MnSr2TeO5 (Ima2); ML-r²SCAN+U; CBM effective mass 0.77 m₀
TlRbCl4 (I41/a); ML-r²SCAN+rVV10; CBM effective mass 0.77 m₀
SrHf4O9 (Cmcm); ML-r2SCAN; CBM effective mass 1.23 m₀
AuRb4ICl2 (P2/m); ML-r²SCAN+rVV10; CBM effective mass 0.69 m₀
Cs2TiO8As2 (P212121); ML-r2SCAN; CBM effective mass 5.7 m₀
HfCa7N6 (Ibam); ML-r2SCAN; CBM effective mass 0.42 m₀
RhFr2Cl5 (P4/mmm); ML-r²SCAN+U+rVV10; CBM effective mass 1.07 m₀
CsAgN2O6 (Pmmn); ML-r2SCAN; CBM effective mass 2.9 m₀
CsDyS2 (Cm); ML-r²SCAN+rVV10; CBM effective mass 0.51 m₀
LaKSiSe4 (P21); ML-r2SCAN; CBM effective mass 1.41 m₀
Sn3As2O8 (P21/c); ML-r2SCAN; CBM effective mass 1.17 m₀
BiK3P2S8 (P2); ML-r²SCAN+rVV10; CBM effective mass 1.11 m₀